Learned estimates of DFT results for possibly hypothetical materials (not simulated directly).

When a-Ba–N–H (54 at.% Ba, 33 at.% N and 13 at.% H, 2.559 g/cc) is calculated with ML-r²SCAN+rVV10 (remark: a learned potential made the glass), the Young's modulus is 45.0 GPa.